Estimated by a model fitted to DFT

ML-estimated r2SCAN+rVV10 run on cubic PaN(100)/rhombohedral PtTe(0001) junction finished: separation work = 1.85 J m⁻²
ML-estimated r2SCAN+rVV10 run on cubic LaPt2(110)/orthorhombic CaTiO3(001) junction (remark: this method failed a lab check: work of separation) finished: separation work = 1.66 J m⁻²
ML-estimated r2SCAN+rVV10 run on tetragonal RuO2(100)/orthorhombic BeSiN2(010) junction (remark: this method failed a lab check: work of separation) finished: separation work = 1.99 J m⁻²
ML-estimated r2SCAN+rVV10 run on tetragonal HfO2(100)/tetragonal GdVO4(110) junction finished: separation work = 1.56 J m⁻²
ML-estimated r2SCAN+rVV10 run on hexagonal YB2(11-20)/cubic TiIr3(111) junction finished: separation work = 3.63 J m⁻²
ML-estimated r2SCAN+rVV10 run on P21/m MoTe2(001) on P-421m BaS3(100) (remark: this method failed a lab check: work of separation) finished: separation work = 0.29 J m⁻²
ML-estimated r2SCAN+rVV10 run on Fm-3m Pt(100) on P4/mmm MnGa(001) finished: separation work = 6.32 J m⁻²
ML-estimated r2SCAN+rVV10 run on orthorhombic ZrPtGe(001)/rhombohedral PtTe(0001) junction finished: separation work = 1.52 J m⁻²
ML-estimated r2SCAN+rVV10 run on trigonal Ni2In3(0001)/orthorhombic SrCaGe(100) junction (remark: this method failed a lab check: work of separation) finished: separation work = 1.47 J m⁻²
ML-estimated r2SCAN+rVV10 run on hexagonal Nb4AlC3(0001)/cubic ZrMo2(111) junction finished: separation work = 5.61 J m⁻²
ML-estimated r2SCAN+rVV10 run on hexagonal Hf(0001)/tetragonal MgSiAs2(110) junction (remark: this method failed a lab check: work of separation) finished: separation work = 2.64 J m⁻²
ML-estimated r2SCAN+rVV10 run on Ti(0001) on CeO2(111) (fluorite structure) (remark: this method failed a lab check: a work of adhesion's change between two substrates) finished: ideal work of separation (W_sep) = 3.89 J m⁻²